According to ML-r2SCAN with HSE06's shift, titanium tin oxide glass (Ti$_{0.69}$Sn$_{0.31}$O$_2$) (remark: a learned potential made the glass; this method failed a lab check) has a predicted Tauc gap of 3.9 eV. According to ML-DFT-r2SCAN, W3Cr on amorphous HfSiO4 (remark: a learned potential made the glass) has an unrelaxed interfacial separation energy per unit area of 1.9 J m⁻². At the ML-DFT-r2SCAN level, LaTeYSrON glass (12.6 at.% La, 12.2 at.% Te, 9.3 at.% Y, 8 at.% Sr, 42.8 at.% O and 15 at.% N) (remark: a learned potential made the glass) shows an ε$_s$ of 19. At the ML-r2SCAN+rVV10 with HSE06 band edges level, Fm-3m Au(111) on R-3m RbTbSe2(0001) (remark: this method failed a lab check; 4f levels left out) shows an n-type Schottky barrier height of 2.6 eV. According to ML-DFT-HSE06, indium on the silver site in AgMg$_2$InTe$_4$ (Pmn2$_1$) (remark: further charges may be stable) has a trap level E$_t$ − E$_v$ (0/+) of 1.3 eV. According to ML-DFT-r2SCAN, YScGaSbO$_7$ (Imma) (remark: without LO-TO splitting) has a maximum zone-center phonon frequency (no LO-TO splitting) of 791 1/cm. According to ML-DFT-r2SCAN, Cu$_2$TeSe (P$\bar{4}$m2) has a ħω_p of 5.2 eV. At the ML-DFT-r2SCAN level, crystalline HfTaC$_2$ on an a-ZrO$_2$ substrate, interfacial oxygen 7 nm⁻² (remark: a learned potential made the glass) shows an unrelaxed interfacial separation energy per unit area of 3.1 J m⁻².